Surrogate-model predictions

When a film of hexagonal Co (0001) on orthorhombic Ag2O3 (010) is calculated with estimated r2SCAN+rVV10 (remark: this method failed a lab check: work of separation), the separation work is 5.56 J/m^2.